Calculated results with some random noise added

approximate HSE06 predicts that the Al–Ti complex (Al_Hf–Ti_Hf) in ferroelectric orthorhombic HfO2 (remark: the host may rearrange around Al_Hf–Ti_Hf(+1)) has a pairing energy ((Al_Hf–Ti_Hf) (q = +1) from Al_Hf (q = 0) + Ti_Hf (q = +1), energy cost of separating the pair) of 0.54 eV.

approximate HSE06 gives the Si–Zn complex (Si_Ga–Zn_Ga) in wurtzite GaN (No. 186) a pairing energy ((Si_Ga–Zn_Ga) (q = 0) from Si_Ga (q = +1) + Zn_Ga (q = -1), energy cost of separating the pair) of 0.59 eV.

approximate HSE06 gives the Mg–H complex (Mg_Si–H_i) in low quartz (SiO2) a pairing energy ((Mg_Si–H_i) (q = -1) from Mg_Si (q = -2) + H_i (q = +1), energy cost of separating the pair) of 2.84 eV.

approximate HSE06 predicts that the Au–Cr complex (Au_Si–Cr_i) in Si-I has a pairing energy (neutral pair from neutral constituents, energy cost of separating the pair) of 2.35 eV.

approximate HSE06 gives the Nb–F complex (Nb_Zr–F_i) in monoclinic ZrO2 (remark: Nb_Zr–F_i can rearrange into a lower defect; F_i can rearrange into a lower defect) a pairing energy ((Nb_Zr–F_i) (q = 0) from Nb_Zr (q = +1) + F_i (q = -1), energy cost of separating the pair) of -0.06 eV.